# Machine-learning estimates for known or invented materials

formula  symmetry  case  functional  remark  result
hexagonal Sc3SO4  P63  point defect O_i, in the growth environment that most promotes this defect  ML-r²SCAN with HSE06 band edges  further charges may be stable  formation energy with Fermi level in mid gap 1.1 eV
monoclinic potassium osmate(VI)  C2/m  point defect V_O, in the growth environment that most promotes this defect  ML-r²SCAN with HSE06 band edges  further charges may be stable  formation energy with Fermi level in mid gap 1.2 eV
CaIrO4  C2/c  La on Ca's site  an ML model of the study of a defect (r²SCAN, against HSE06's band edges)  further charges may be stable  defect's formation energy in mid-gap, under the growth that favours it -0.2 eV
Ag3Sn2Si3Sb6  I-43m  interstitial P  an ML model of the study of a defect (r²SCAN, against HSE06's band edges)  further charges may be stable  defect's formation energy in mid-gap, under the growth that favours it 2.0 eV
orthorhombic boron thiophosphate  I222  point defect Bi_S, in the growth environment that most promotes this defect  ML-r²SCAN+rVV10 with HSE06 band edges  further charges may be stable  formation energy with Fermi level in mid gap 2.7 eV
tetragonal La2SrTe4  I-42d  point defect F_Te, in the growth environment that most promotes this defect  ML-r²SCAN with HSE06 band edges  further charges may be stable  formation energy with Fermi level in mid gap 0.8 eV
SrZn2N2  Pnma  N vacancy, in the growth that favours it most  ML-r²SCAN with HSE06 band edges  further charges may be stable  formation energy with Fermi level in mid gap 1.0 eV
K4MoO5  P-1  interstitial O, in the growth that favours it most  ML-r²SCAN with HSE06 band edges  further charges may be stable  formation energy with Fermi level in mid gap 1.5 eV
triclinic Zr3Al6TeO18  P1  point defect V_Zr, in the growth environment that most promotes this defect  ML-r²SCAN with HSE06 band edges  further charges may be stable  formation energy with Fermi level in mid gap 4.9 eV
tetragonal Ba2OTe  P4/nmm  point defect F_Te, in the growth environment that most promotes this defect  ML-r²SCAN+rVV10 with HSE06 band edges  further charges may be stable  formation energy with Fermi level in mid gap -0.2 eV
CuMg2O3  Immm  N on O's site, in the growth that favours it most  ML-r²SCAN with HSE06 band edges  further charges may be stable  formation energy with Fermi level in mid gap 3.6 eV
rhombohedral WYN3  R-3  point defect Li_Y, in the growth environment that most promotes this defect  ML-r²SCAN with HSE06 band edges  further charges may be stable  formation energy with Fermi level in mid gap 2.4 eV